# Properties predicted by machine learning for possibly hypothetical materials (not simulated directly)

ML-HSE06 with spin–orbit coupling predicts that the In0.4375Al0.4375Ga0.125P0.625Sb0.375–MgS heterointerface on a (001) GaAs substrate (remark: this method failed a lab check) has a CBO (MgS − In0.4375Al0.4375Ga0.125P0.625Sb0.375) of 0.30 eV.
ML-HSE06 with spin–orbit coupling predicts that ZnO/Al0.3125Ga0.6875N on Al0.1875Ga0.8125N(0001) (remark: this method failed a lab check) has a CBO (Al0.3125Ga0.6875N − ZnO) of 0.74 eV.
ML-HSE06 with spin–orbit coupling predicts that GaAs0.625P0.375/GaAs0.125P0.875 on GaAs(001) (remark: this method failed a lab check) has a CBO (GaAs0.125P0.875 − GaAs0.625P0.375) of -0.13 eV.
ML-HSE06 with spin–orbit coupling gives In0.375Ga0.625As0.5P0.5/AlAs0.4375Sb0.5625 on InP(001) (remark: this method failed a lab check) a CBO (AlAs0.4375Sb0.5625 − In0.375Ga0.625As0.5P0.5) of 0.63 eV.
ML-HSE06 with spin–orbit coupling predicts that the Al0.5625Ga0.4375N–In0.1875Al0.8125N heterointerface on a (10−10) Al0.1875Ga0.8125N substrate (remark: this method failed a lab check) has a CBO (In0.1875Al0.8125N − Al0.5625Ga0.4375N) of -0.37 eV.
ML-HSE06 with spin–orbit coupling predicts that the CdSe–In0.5Al0.375Ga0.125Sb heterointerface on a (001) InP substrate (remark: this method failed a lab check) has a CBO (In0.5Al0.375Ga0.125Sb − CdSe) of 0.90 eV.
ML-HSE06 with spin–orbit coupling predicts that Al0.25Ga0.75As0.9375Sb0.0625/GaAs on GaAs0.75P0.25(001) (remark: this method failed a lab check) has a CBO (GaAs − Al0.25Ga0.75As0.9375Sb0.0625) of -0.16 eV.
ML-HSE06 with spin–orbit coupling predicts that In0.75Al0.25As/In0.375Ga0.625As on In0.625Al0.375As(001) (remark: this method failed a lab check) has a CBO (In0.375Ga0.625As − In0.75Al0.25As) of -0.19 eV.
ML-HSE06 with spin–orbit coupling predicts that the MgS–Al0.6875Ga0.3125As heterointerface on a (001) GaAs substrate (remark: this method failed a lab check) has a CBO (Al0.6875Ga0.3125As − MgS) of -0.09 eV.
ML-HSE06 with spin–orbit coupling predicts that the In0.25Al0.75As–HgSe heterointerface on a (110) GaSb substrate (remark: this method failed a lab check) has a CBO (HgSe − In0.25Al0.75As) of -1.09 eV.
ML-HSE06 with spin–orbit coupling predicts that the Al0.6875Ga0.3125P–AlAs0.125P0.875 heterointerface on a (001) In0.2Ga0.8As substrate (remark: this method failed a lab check) has a CBO (AlAs0.125P0.875 − Al0.6875Ga0.3125P) of -0.08 eV.
ML-HSE06 with spin–orbit coupling predicts that the In0.8125Ga0.1875As–In0.6875Ga0.3125As0.5625P0.4375 heterointerface on a (110) GaSb substrate (remark: this method failed a lab check) has a CBO (In0.6875Ga0.3125As0.5625P0.4375 − In0.8125Ga0.1875As) of 0.09 eV.
ML-HSE06 with spin–orbit coupling predicts that In0.5Ga0.5Sb/AlSb on InP(001) (remark: this method failed a lab check) has a CBO (AlSb − In0.5Ga0.5Sb) of 0.22 eV.
ML-HSE06 with spin–orbit coupling gives In0.625Ga0.375As0.6875P0.3125/GaAs0.75Sb0.25 on Ge(110) (remark: this method failed a lab check) a CBO (GaAs0.75Sb0.25 − In0.625Ga0.375As0.6875P0.3125) of 0.29 eV.
ML-HSE06 with spin–orbit coupling gives the CdS0.4375Se0.5625–Al0.6875Ga0.3125P0.25Sb0.75 heterointerface on a (001) GaSb substrate (remark: this method failed a lab check) a CBO (Al0.6875Ga0.3125P0.25Sb0.75 − CdS0.4375Se0.5625) of 0.91 eV.
ML-HSE06 with spin–orbit coupling gives the ZnSe–AlAs0.5P0.5 heterointerface on a (001) Hg0.0625Zn0.9375Se substrate (remark: this method failed a lab check) a CBO (AlAs0.5P0.5 − ZnSe) of -0.11 eV.
ML-HSE06 with spin–orbit coupling predicts that Al0.8125Ga0.1875P/Al0.3125Ga0.6875As0.25P0.75 on Al0.375Ga0.625P(001) (remark: this method failed a lab check) has a CBO (Al0.3125Ga0.6875As0.25P0.75 − Al0.8125Ga0.1875P) of 0.31 eV.
ML-HSE06 with spin–orbit coupling predicts that InAs0.75P0.25/CdS on InAs(001) (remark: this method failed a lab check) has a CBO (CdS − InAs0.75P0.25) of 0.29 eV.
ML-HSE06 with spin–orbit coupling predicts that Zn0.875Cd0.125Se/Al0.3125Ga0.6875As0.9375Sb0.0625 on In0.0625Al0.9375P(001) (remark: this method failed a lab check) has a CBO (Al0.3125Ga0.6875As0.9375Sb0.0625 − Zn0.875Cd0.125Se) of 0.26 eV.
ML-HSE06 with spin–orbit coupling predicts that the Al0.75Ga0.25N–In0.3125Al0.4375Ga0.25N heterointerface on a (0001) AlN substrate (remark: this method failed a lab check) has a CBO (In0.3125Al0.4375Ga0.25N − Al0.75Ga0.25N) of -1.44 eV.
ML-HSE06 with spin–orbit coupling gives the In0.25Al0.75N–In0.1875Al0.8125N heterointerface on a (10−10) Al0.375Ga0.625N substrate (remark: this method failed a lab check) a CBO (In0.1875Al0.8125N − In0.25Al0.75N) of 0.22 eV.
ML-HSE06 with spin–orbit coupling gives the Al0.3125Ga0.6875As–Al0.8125Ga0.1875As0.75Sb0.25 heterointerface on a (001) GaAs substrate (remark: this method failed a lab check) a CBO (Al0.8125Ga0.1875As0.75Sb0.25 − Al0.3125Ga0.6875As) of -0.12 eV.
ML-HSE06 with spin–orbit coupling gives the Si0.09375Ge0.90625–Si0.40625Ge0.59375 heterointerface on a (110) Si0.25Ge0.75 substrate (remark: this method failed a lab check) a CBO (Si0.40625Ge0.59375 − Si0.09375Ge0.90625) of -0.08 eV.
ML-HSE06 with spin–orbit coupling predicts that the In0.9375Ga0.0625Sb–In0.4375Al0.5625Sb heterointerface on a (110) MgTe substrate (remark: this method failed a lab check) has a CBO (In0.4375Al0.5625Sb − In0.9375Ga0.0625Sb) of 0.53 eV.